Estimated by a model fitted to DFT

Compound, Space group, Case, Method, Remark, (−/3−) charge transition level above the VBM [eV]
monoclinic HfO₂, P2₁/c, Sn-for-Hf substitution next to a P-for-Hf substitution (Sn_Hf–P_Hf), ML-HSE06, shallow levels aren't counted, 4.55